Output of a DFT surrogate for materials that may not exist (not calculations)

Compound  Space group  Method  Lowest Drude plasma frequency [eV]
Ta3Nb6V2Pd40Ru4  C2/m  ML-r2SCAN  1.61
Pd3Sn2As2  R-3m  ML-r2SCAN  3.94